The following values are all machine-learning estimates of the named functional's results, rather than calculations or measurements. Some random noise has been added.

For the binding energy (energy cost of separating the pair) for neutral defects for the lithium-chromium pair ($\mathrm{Li_{Zn}}$–$\mathrm{Cr_{i}}$) in cubic zinc sulphide, the ML-HSE value is 3.70 eV.
The predicted Eb for neutral pair from neutral constituents (> 0 is attractive) for a complex of an interstitial vanadium atom and a substitutional La atom in diamond (C), using ML-HSE, is about 5.79 eV.
For the Al-Pd pair (Al<sub>Ga</sub>–Pd<sub>Ga</sub>) in CuAu-type InGaAs<sub>2</sub> (long-range-ordered alloy), the ML-HSE binding energy for neutral pair from neutral constituents (energy cost of separating the pair) is 0.1 eV.
The association energy (energy released on pairing, with all species neutral) that ML-HSE assigns to a defect pair in 1L-MoTe2 with phosphorus at a site normally held by Mo next to an added palladium atom on top of the layer is about 3.22 eV.
In this work, the pair binding energy for neutral pair from neutral constituents (isolated defects minus complex) for a P–Cu defect pair (P_Zn–Cu_i) in zinc-blende ZnS at the ML-HSE level is 2.27 eV.
ML-HSE puts the pair binding energy (neutral pair from neutral constituents, positive = bound) for Ca substituting for Ga adjacent to Y substituting for Ga in beta-gallium sesquioxide (C2/m, monoclinic) at about -0.5 eV.
Based on ML-HSE, the binding energy (positive if they attract) (between neutral defects) for the H-Nb pair (H_O–Nb_Al) in θ-Al2O3 is estimated at 1.9 eV.
The ML-HSE result for the binding energy (positive if they attract) (between neutral defects) of H substituting for Sb next to La substituting for Ga in gallium antimonide-I is 2.4 eV.
The ML-HSE result for the binding energy E_b for neutral pair from neutral constituents (energy cost of separating the pair) of a Sb–B defect pair (Sb_{O}–B_{La}) in hexagonal La2O3 is 2.0 eV.
ML-HSE | a vacancy of Ga next to Se on O's site in InGaZnO4 (P2/m, an ordered alloy) | pair binding energy for neutral defects (isolated defects minus complex) | about 3.95 eV
The ML-HSE data give the association energy (neutral defects, positive if bound) for the complex formed by substitutional Li on the Y site and substitutional Fe on the Y site in C-type Y2O3 as about 0.77 eV.
What does ML-HSE give for the pair binding energy for neutral defects (energy cost of separating the pair) of the complex formed by silicon substituting for nitrogen and the molybdenum interstitial in 2H-AlN? about 6.4 eV.
The predicted binding energy (positive if they attract) (between neutral defects) for Zr-site C paired with Zr-site Ge in monoclinic ZrO2, using ML-HSE, is 0.44 eV.
The ML-HSE binding energy (positive if they attract) (between neutral defects) for Ni incorporated on the Sn sublattice complexed with Se incorporated on the O sublattice in rutile stannic oxide is about 1.7 eV.
In the case of a complex of the niobium interstitial and a chromium atom occupying a magnesium lattice site in MgO, the binding energy (neutral pair from neutral constituents, > 0 is attractive) from ML-HSE is about 5.20 eV.
Question: For a complex of O in an interstitial position and a Be-for-Zn substitution in cubic ZnTe, what is the binding energy Eb (neutral defects, energy cost of separating the pair) in ML-HSE? Answer: 2.0 eV.
Within ML-HSE, the pairing energy for neutral defects (> 0 is attractive) for the Zn-Te pair (Znᵢ–Te_O) in cuprite copper(I) oxide comes to about 0.3 eV.
